Estimated by a model fitted to DFT

Calculations on P63mc MoN(10-10) on F-43m AlAs(100) with ML-estimated r2SCAN+rVV10 (remark: this method failed a lab check: work of separation) yield a work of separation (WoS) of 2.23 J/m². Calculations on Fd-3m LaRu2(100) on P63/mcm Zr5Si3(10-10) with ML-estimated r2SCAN+rVV10 yield a work of separation (WoS) of 3.63 J/m².